{"formula": "CaPd₂ZnCu", "sg": "R3̄m", "xc": "ML-PBEsol", "intrinsic resistivity at 300 K [μΩ-cm]": 8.0}
{"formula": "LiRu₉", "sg": "P6̄m2", "xc": "ML-r2SCAN", "intrinsic resistivity at 300 K [μΩ-cm]": 15.5}
{"formula": "Sr₂ScIr₇B₃", "sg": "I4̄m2", "xc": "ML-r2SCAN", "intrinsic resistivity at 300 K [μΩ-cm]": 38.4}
{"formula": "MnAs", "sg": "R3̄m", "xc": "ML-r2SCAN", "intrinsic resistivity at 300 K [μΩ-cm]": 36.0}
{"formula": "Y₈Fe₁₁", "sg": "Imm2", "xc": "ML-r2SCAN", "intrinsic resistivity at 300 K [μΩ-cm]": 132}
{"formula": "DyFeGe₃", "sg": "Fm3̄m", "xc": "ML-r2SCAN", "intrinsic resistivity at 300 K [μΩ-cm]": 71}
{"formula": "WMoB", "sg": "P4/mbm", "xc": "ML-PBEsol", "intrinsic resistivity at 300 K [μΩ-cm]": 18.8}
{"formula": "LaAl₃Zn₇Ag₃Au₃", "sg": "P6₃/mmc", "xc": "ML-r2SCAN", "intrinsic resistivity at 300 K [μΩ-cm]": 20.2}
{"formula": "RhTe", "sg": "P21/c", "xc": "ML-r2SCAN", "intrinsic resistivity at 300 K [μΩ-cm]": 45.8}
{"formula": "Ca₄Fe₅Ni₅Ge₈", "sg": "C2/m", "xc": "ML-r2SCAN", "intrinsic resistivity at 300 K [μΩ-cm]": 91}
{"formula": "TmPdIn", "sg": "P6̄2m", "xc": "ML-r2SCAN", "intrinsic resistivity at 300 K [μΩ-cm]": 45.1}
{"formula": "RuMo₃", "sg": "P2/m", "xc": "ML-r2SCAN", "intrinsic resistivity at 300 K [μΩ-cm]": 17.2}
{"formula": "MgAu", "sg": "Pm3̄m", "xc": "ML-r2SCAN", "intrinsic resistivity at 300 K [μΩ-cm]": 5.6}
{"formula": "Sr₃Th₂UN₆", "sg": "C2/m", "xc": "ML-PBEsol with spin–orbit coupling", "intrinsic resistivity at 300 K [μΩ-cm]": 50}
{"formula": "HfGa₂Pt₂", "sg": "I4/mmm", "xc": "ML-r2SCAN", "intrinsic resistivity at 300 K [μΩ-cm]": 25.8}
{"formula": "La₂Ti₁₅Ga₆", "sg": "Immm", "xc": "ML-r2SCAN", "intrinsic resistivity at 300 K [μΩ-cm]": 184}